These calculated values have been blurred a little, so none is exact

* wurtzite GaN, nearest-neighbor pair of a Li_Ga substitution and cadmium in place of one gallium atom: approximate HSE06 ε(-2/-3) referenced to the valence band edge 1.62 eV
* monoclinic HfO2, 1NN complex of the O monovacancy with N occupying one O site: approximate HSE06 (remark: the host may rearrange around N_O–v_O(+5)) +5/+4 ionization level above the VBM 0.81 eV